{"compound": "Au2BaF8", "space_group": "I422, no. 97", "system": "antisite Ba on the Au sublattice, at the chemical potential limit most favorable to the defect", "method": "ML-r2SCAN with HSE06 band edges", "remark": "further charges may be stable", "E_form (EF at midgap) [eV]": 3.4}
{"compound": "AlP", "space_group": "P42/mnm", "system": "interstitial Pt", "method": "an ML model of the study of a defect (r2SCAN, against HSE06's band edges, with one trapped carrier's self-interaction removed)", "remark": "further charges may be stable", "formation energy of the defect with the Fermi level at mid-gap, under growth conditions that favour it [eV]": 2.2}
{"compound": "In2BaSe4", "space_group": "Fddd, no. 70", "system": "Sr substituting for In, at the chemical potential limit most favorable to the defect", "method": "ML-r2SCAN+rVV10 with HSE06 band edges", "remark": "further charges may be stable", "E_form (EF at midgap) [eV]": 1.3}
{"compound": "Ti16AlBi7O44", "space_group": "P1, no. 1", "system": "antisite Bi on the Al sublattice, at the chemical potential limit most favorable to the defect", "method": "ML-r2SCAN with HSE06 band edges", "remark": "further charges may be stable", "E_form (EF at midgap) [eV]": 1.1}
{"compound": "Zn7MgO8", "space_group": "Cm, no. 8", "system": "Al substituting for Zn, at the chemical potential limit most favorable to the defect", "method": "ML-r2SCAN with HSE06 band edges", "remark": "further charges may be stable", "E_form (EF at midgap) [eV]": -1.0}
{"compound": "Zn2CuCa2P3", "space_group": "P63/mmc, no. 194", "system": "Eu substituting for Ca, at the chemical potential limit most favorable to the defect", "method": "ML-r2SCAN with HSE06 band edges", "remark": "further charges may be stable", "E_form (EF at midgap) [eV]": 0.0}
{"compound": "CdK6O4", "space_group": "P63mc, no. 186", "system": "F substituting for O", "method": "an ML model of the study of a defect (r2SCAN+rVV10, against HSE06's band edges)", "remark": "further charges may be stable", "formation energy of the defect with the Fermi level at mid-gap, under growth conditions that favour it [eV]": 0.3}
{"compound": "CuMgP", "space_group": "Pnma, no. 62", "system": "O substituting for P, at the chemical potential limit most favorable to the defect", "method": "ML-r2SCAN with HSE06 band edges", "remark": "further charges may be stable", "E_form (EF at midgap) [eV]": 3.1}
{"compound": "GaCd2CuS4", "space_group": "I-4, no. 82", "system": "antisite Ga on the Cu sublattice, at the chemical potential limit most favorable to the defect", "method": "ML-r2SCAN with HSE06 band edges", "remark": "further charges may be stable", "E_form (EF at midgap) [eV]": 0.6}
{"compound": "SnCuSc", "space_group": "F-43m, no. 216", "system": "antisite Cu on the Sc sublattice, at the chemical potential limit most favorable to the defect", "method": "ML-r2SCAN with HSE06 band edges", "remark": "further charges may be stable", "E_form (EF at midgap) [eV]": 1.3}
{"compound": "Bi2SrSb2O9", "space_group": "Cmc21, no. 36", "system": "Pb substituting for Bi", "method": "an ML model of the study of a defect (r2SCAN, against HSE06's band edges)", "remark": "further charges may be stable", "formation energy of the defect with the Fermi level at mid-gap, under growth conditions that favour it [eV]": 0.6}
{"compound": "LiSi2N3", "space_group": "Cmc21", "system": "N vacancy, in the growth that favours it most", "method": "ML-r2SCAN with HSE06 band edges", "remark": "further charges may be stable", "E_form (EF at midgap) [eV]": 2.1}
{"compound": "USc2O6", "space_group": "P321, no. 150", "system": "interstitial As", "method": "an ML model of the study of a defect (r2SCAN, against HSE06's band edges)", "remark": "further charges may be stable", "formation energy of the defect with the Fermi level at mid-gap, under growth conditions that favour it [eV]": 1.2}
{"compound": "GaIn2BiS6", "space_group": "P21/m, no. 11", "system": "antisite In on the Ga sublattice, at the chemical potential limit most favorable to the defect", "method": "ML-r2SCAN+rVV10 with HSE06 band edges", "remark": "further charges may be stable", "E_form (EF at midgap) [eV]": 0.3}
{"compound": "olivine-type Mg2SiSe4", "system": "Cr substituting for Mg, at the chemical potential limit most favorable to the defect", "method": "ML-r2SCAN with HSE06 band edges", "remark": "further charges may be stable", "E_form (EF at midgap) [eV]": 0.5}
{"compound": "Sr2CaMg6Sb6", "space_group": "Pna21", "system": "La on Sr's site, in the growth that favours it most", "method": "ML-r2SCAN with HSE06 band edges", "remark": "further charges may be stable", "E_form (EF at midgap) [eV]": 0.0}
{"compound": "SnBi4O7", "space_group": "Pmn21, no. 31", "system": "interstitial H", "method": "an ML model of the study of a defect (r2SCAN, against HSE06's band edges)", "remark": "further charges may be stable", "formation energy of the defect with the Fermi level at mid-gap, under growth conditions that favour it [eV]": 0.2}
{"compound": "ULa2S5", "space_group": "Pnma, no. 62", "system": "Mn substituting for La, at the chemical potential limit most favorable to the defect", "method": "ML-r2SCAN+rVV10 with HSE06 band edges", "remark": "further charges may be stable", "E_form (EF at midgap) [eV]": 1.2}
{"compound": "AsS", "space_group": "Pbcn, no. 60", "system": "Ge substituting for S, at the chemical potential limit most favorable to the defect", "method": "ML-r2SCAN+rVV10 with HSE06 band edges", "remark": "further charges may be stable", "E_form (EF at midgap) [eV]": 1.5}
{"compound": "monoclinic perovskite ScBiO3", "system": "antisite Sc on the Bi sublattice, at the chemical potential limit most favorable to the defect", "method": "ML-r2SCAN with HSE06 band edges", "remark": "further charges may be stable", "E_form (EF at midgap) [eV]": 1.2}
{"compound": "Ca3BN3", "space_group": "P4/mmm, no. 123", "system": "Si substituting for B, at the chemical potential limit most favorable to the defect", "method": "ML-r2SCAN with HSE06 band edges", "remark": "further charges may be stable", "E_form (EF at midgap) [eV]": 2.5}
{"compound": "BeP2", "space_group": "C2/c", "system": "C on P's site", "method": "an ML model of the study of a defect (r2SCAN, against HSE06's band edges)", "remark": "further charges may be stable", "formation energy of the defect with the Fermi level at mid-gap, under growth conditions that favour it [eV]": 1.7}
{"compound": "AuAgBa4O6", "space_group": "Cmcm, no. 63", "system": "La substituting for Ba, at the chemical potential limit most favorable to the defect", "method": "ML-r2SCAN with HSE06 band edges", "remark": "further charges may be stable", "E_form (EF at midgap) [eV]": 0.7}
{"compound": "K2TeO3", "space_group": "P-3, no. 147", "system": "interstitial H, at the chemical potential limit most favorable to the defect", "method": "ML-r2SCAN with HSE06 band edges", "remark": "further charges may be stable", "E_form (EF at midgap) [eV]": 1.0}